cuprite (Cu<sub>2</sub>O), interstitial hydrogen atom (H<sub>i</sub>) by ML-DFT-HSE06 (remark: further charges may be stable) -> transition level above valence band (+1/0) 0.58 eV
Ni1 O1 [No. 225], iron incorporated on the nickel sublattice (FeNi) by ML-DD-RSH-CAM (remark: further charges may be stable) -> transition level above valence band (+1/0) 3.09 eV
HfS2 [P63/mmc], Br on S's site by ML-DFT-HSE06 (remark: further charges may be stable) -> transition level above valence band (+1/0) 1.86 eV
As2 Ga1 In1 [No. 26], tin incorporated on the indium sublattice (SnIn) by ML-DFT-HSE06 (remark: further charges may be stable) -> transition level above valence band (+1/0) 0.73 eV
Ba3 Mg1 O6 Tc1 [No. 167], oxygen vacancy (VO) by ML-r2SCAN with HSE06 band edges (remark: further charges may be stable) -> transition level above valence band (+1/0) 1.90 eV
As4 Ca2 Ce1 Th1 [No. 10], arsenic vacancy (VAs) by ML-r2SCAN with HSE06 band edges (remark: further charges may be stable) -> transition level above valence band (+1/0) 0.81 eV
RbPrZnSe3 [Cmcm], interstitial Se by ML-DD-RSH-CAM (remark: further charges may be stable; 4f levels left out) -> transition level above valence band (+1/0) 0.75 eV
Mg2BrCl3 [R-3m], Pm on Mg's site by ML-DD-RSH-CAM (remark: further charges may be stable; 4f levels left out) -> transition level above valence band (+1/0) 6.10 eV